Estimated by a model fitted to DFT

- HoTe (100)/tetragonal YSi₂ (001) stack: estimated r2SCAN+rVV10 ideal work of separation (W_sep) 1.23 J/m²
- ScAl₃N₄ (010) [wurtzite (11-20)]/MgBr₂ (0001) stack: estimated r2SCAN+rVV10 ideal work of separation (W_sep) 0.31 J/m²
- Pt (111)/NbSb₂ (201̄) stack: estimated r2SCAN+rVV10 ideal work of separation (W_sep) 2.93 J/m²
- fcc Co (111)/Hf₃Si₂ (100) stack: estimated r2SCAN+rVV10 ideal work of separation (W_sep) 3.7 J/m²
- PdCu₃ (110)/KZnF₃ (110) stack: estimated r2SCAN+rVV10 (remark: this method failed a lab check: work of separation) ideal work of separation (W_sep) 0.65 J/m²
- Fddd TiSi2(010) on P63/mmc AuSn(0001): estimated r2SCAN+rVV10 ideal work of separation (W_sep) 2.48 J/m²
- Mn₃Ga (001)/Cu₂ZnSnS₄ (100) stack: estimated r2SCAN+rVV10 (remark: this method failed a lab check: work of separation) ideal work of separation (W_sep) 2.33 J/m²
- tetragonal MoO₂ (101)/NiAs (101̄0) stack: estimated r2SCAN+rVV10 ideal work of separation (W_sep) 1.48 J/m²
- Hf(0001) on Nb2C(0001) (anti-CdI2 structure): estimated r2SCAN+rVV10 (remark: this method has passed no lab check, and failed one on pairs that react) separation work 4.57 J/m²
- CrB₄ (100)/ZnIn₂Se₄ (001) stack: estimated r2SCAN+rVV10 (remark: this method failed a lab check: work of separation) ideal work of separation (W_sep) 2.64 J/m²
- Ru (101̄0)/CaWO₄ (101) stack: estimated r2SCAN+rVV10 (remark: this method failed a lab check: work of separation) ideal work of separation (W_sep) 1.02 J/m²
- Os (0001) bonded to WC-terminated W₂C (110) (ζ-Fe2N structure): estimated r2SCAN+rVV10 (remark: this method has passed no lab check, and failed one on pairs that react) separation work 4.73 J/m²
- bcc W (100)/CaI₂ (0001) stack: estimated r2SCAN+rVV10 (remark: this method failed a lab check: work of separation) ideal work of separation (W_sep) 0.5 J/m²
- SrTl (110)/ZrOS (110) stack: estimated r2SCAN+rVV10 (remark: this method failed a lab check: work of separation) ideal work of separation (W_sep) 1.39 J/m²
- Pm-3m LuMg(110) on Pca21 ZrO2(210): estimated r2SCAN+rVV10 (remark: this method failed a lab check: work of separation) ideal work of separation (W_sep) 2.09 J/m²
- Ag₃Sn (001)/CaAg (111) stack: estimated r2SCAN+rVV10 ideal work of separation (W_sep) 1.65 J/m²